These calculated values have been blurred a little, so none is exact.

What does approximate r2SCAN give for the energy barrier for three-dimensional migration of Pd migration by the interstitial mechanism in Al2O3 (R-3c, corundum, charge +2, unpaired electrons: 2) (remark: If the spin changes on the way, to 0 unpaired electrons, the barrier in r2SCAN could be as low as 2.42 eV; If the spin changes on the way, to 0 unpaired electrons, the barrier in HSE06 could be as low as 2.41 eV)? about 2.88 eV.
Note that the approximate HSE06 energy barrier for three-dimensional migration for Mn interstitial migration in anatase titanium dioxide (q=+3, unpaired electrons: 4) is about 1.0 eV.
Entry for the F-C pair (F_O–C_O) in bixbyite indium oxide: approximate r2SCAN E(d = 4.13 Å) − E(nearest pair) for q = -1 (lowest found) = about 0.7 eV.
Within the approximate r2SCAN+rVV10 approximation, the ideal work of separation for gold(001) bonded to tantalum hemicarbide (0001) takes the value 4.4 J/m^2.
If approximate PBE0 is used for the H-Fe pair (H_i–Fe_Ga) in beta-gallium oxide, the resulting charge-state transition level (+1/+2) referenced to the VBM is 0.8 eV.
Question: For As substituting for Ge in plane 4 (site 6, 2 Ge and 2 Si neighbors) at the a-Ti0.50(Si,Ge)0.50/Si0.5Ge0.5 interface, wide sample 6, what is the ΔΦ_Bn in approximate r2SCAN (VASP, unrelaxed)? Answer: about -0.3 eV.
For the ideal work of separation of a rhombohedral KNdS2(10-14)/tetragonal InGaAs2(100) [zincblende (110)] junction, approximate r2SCAN+rVV10 yields about 0.3 J/m^2.
Modelling the interface of Y0.5Bi0.5Al0.75Sc0.25O3 with YSc0.25In0.75O3, coherently strained to (001)-oriented SrTiO3 with approximate dielectric-dependent hybrid + SOC, one finds that the VBM of the first layer relative to the second layer is about 0.7 eV.
The approximate HSE06 + SOC E_seg relative to the bulk for the Ga-for-Si substitution at plane 5, site 2 (4-fold coordinated by Si) in a-Ti0.50Si0.50-on-Si contact sample 1 is -1.06 eV.
In this work, the max. E_TS over solute jumps for diffusion of Ni-site Ga via Ni vacancies in fluorite-type nickel disilicide (remark: In r2SCAN the search met a form with two or more host atoms on other elements' sites, 3.3 eV under the path's top; The r2SCAN search in 96 sites also met a path whose top is at only about 3.0 eV) at the approximate r2SCAN level is 0.94 eV.
In approximate r2SCAN, the E_bind (N_O′ + Sn_Ga^• ⇌ (N_O-Sn_Ga)^×, energy released on pairing) associated with N on O's site next to Sn on Ga's site in InGaZnO4 (P2/m, an ordered alloy) is about 0.63 eV.
Evaluating the activation energy for diffusion for In migration by the vacancy mechanism in Ir (Fm-3m, fcc, on Ir's site, paired with a vacancy of Ir) with approximate r2SCAN gives about 3.96 eV.
At the approximate r2SCAN+rVV10 with HSE06 band edges level, the Schottky barrier height for holes for platinum(111)/1L-BiOBr (remark: this method failed a lab check: a barrier's change between two contacts, against spectra) is 3.35 eV.
Modelling AlP0.9375Sb0.0625/GaAs0.125P0.875 on GaAs0.125P0.875(001) with approximate HSE06 + SOC, one finds that the CBM of the second layer relative to the first layer is 0.75 eV.
At the approximate r2SCAN level, the segregation free energy at grain boundaries (ΔF_seg) for the P impurity in Rh at T = 800 K is -1.41 eV.
The approximate HSE06 metastable charge-state transition level (+4/+5) under the CBM for the C-B pair (C_N–B_Al) in aluminum nitride (remark: B_Al–C_N(+5) has rearranged away from the named sites; B_Al–C_N(+5) may not be converged) is about 4.9 eV.
Here the metastable charge-state transition level (-1/0) referenced to the VBM for the Ge-Ga pair (Ge_Al–Ga_Al) in alpha-alumina is given by approximate HSE06 as about 5.44 eV.
